Estimates for ideal, clean interfaces

- Fddd TiSi2(010) on P21/m TiS3(001): surrogate r2SCAN+rVV10 (remark: this method failed a lab check: work of separation) interface separation energy 1.22 J/m^2
- orthorhombic zinc orthostannate (010) [spinel (110)]/cubic NbRuSb (110) stack: surrogate r2SCAN+rVV10 interface separation energy 2.93 J/m^2
- orthorhombic ZrGeTe4 (010)/cubic gallium phosphide (100) stack: surrogate r2SCAN+rVV10 interface separation energy 0.3 J/m^2
- cubic ruthenium aluminide (100)/cubic BaMoO3 (110) stack: surrogate r2SCAN+rVV10 interface separation energy 2.58 J/m^2
- lanthanum (001) bonded to tin dioxide (110): surrogate r2SCAN+rVV10 (remark: this method failed a lab check: a work of adhesion's change between two substrates) work of interfacial separation per unit area 3.47 J/m^2
- Cmc21 Mg2PN3(100) on R-3m NaScO2(0001): surrogate r2SCAN+rVV10 interface separation energy 1.12 J/m^2
- cubic HoTl (110)/tetragonal Zr2Ni (101) stack: surrogate r2SCAN+rVV10 interface separation energy 2.72 J/m^2
- tetragonal tungsten monoboride (001)/B2 TiRe (111) stack: surrogate r2SCAN+rVV10 interface separation energy 5.01 J/m^2
- cubic platinum diphosphide (110)/spinel cobalt(II,III) oxide (110) stack: surrogate r2SCAN+rVV10 interface separation energy 2.22 J/m^2
- magnesium (0001) bonded to yttrium orthoaluminate (010): surrogate r2SCAN+rVV10 (remark: this method failed a lab check: a work of adhesion's change between two substrates) work of interfacial separation per unit area 1.99 J/m^2
- L21 Co2FeAl (110)/hexagonal terbium (10-10) stack: surrogate r2SCAN+rVV10 interface separation energy 3.44 J/m^2
- γ′-Cu3Al (001)/rhombohedral GST124 (0001) stack: surrogate r2SCAN+rVV10 (remark: this method failed a lab check: work of separation) interface separation energy 0.91 J/m^2
- I4/mmm SrGa4(112) on P4/nmm HfSiS(001): surrogate r2SCAN+rVV10 interface separation energy 0.54 J/m^2
- monoclinic zirconium trisulfide (001)/rhombohedral boron subarsenide (10-11) stack: surrogate r2SCAN+rVV10 interface separation energy 1.13 J/m^2
- orthorhombic nickel germanide (101)/rhombohedral KHoS2 (10-14) stack: surrogate r2SCAN+rVV10 (remark: this method failed a lab check: work of separation) interface separation energy 1.1 J/m^2
- L21 Co2FeAl (111)/hexagonal InGaO3 (10-10) stack: surrogate r2SCAN+rVV10 (remark: this method failed a lab check: work of separation) interface separation energy 1.78 J/m^2
- Pm-3m HfRu(110) on Pnma TiSi(001): surrogate r2SCAN+rVV10 interface separation energy 3.46 J/m^2
- rock-salt terbium nitride (100)/orthorhombic Bi2GeO5 (100) stack: surrogate r2SCAN+rVV10 interface separation energy 1.49 J/m^2
- fcc lead (100)/η′-Cu6Sn5 (100) stack: surrogate r2SCAN+rVV10 interface separation energy 1.17 J/m^2
- palladium (111) bonded to tantalum monoboride (101): surrogate r2SCAN+rVV10 (remark: this method has passed no lab check, and failed one on pairs that react) work of interfacial separation per unit area 4.61 J/m^2
- orthorhombic titanium monosilicide (001)/hexagonal cadmium sulfide (11-20) stack: surrogate r2SCAN+rVV10 (remark: this method failed a lab check: work of separation) interface separation energy 1.16 J/m^2
- trigonal magnesium iodide (01-11)/cubic potassium magnesium fluoride (100) stack: surrogate r2SCAN+rVV10 interface separation energy 0.37 J/m^2
- hexagonal titanium (0001)/monoclinic arsenic telluride (100) stack: surrogate r2SCAN+rVV10 (remark: this method failed a lab check: work of separation) interface separation energy 3.29 J/m^2
- MAX-phase Ti2GaN (10-10)/hexagonal tungsten diselenide (0001) stack: surrogate r2SCAN+rVV10 (remark: this method failed a lab check: work of separation) interface separation energy 0.47 J/m^2